Estimates, from a fitted model

compound | ML-estimated zero-frequency dielectric constant
LiMg0.8Zn0.2PO4, 7.3
Au$_2$SnMgO$_6$, 10.4
Ba$_2$Mg$_{0.85}$Ni$_{0.15}$SO$_6$, 10.2
Sr5Ta3.3Nb0.7O15, 33.6
In2SiSe5, 12.3
PrBrO$_3$, 12.1
ZrAsGdO6, 16.2
Bi$_2$Nb$_2$BaO$_9$, 180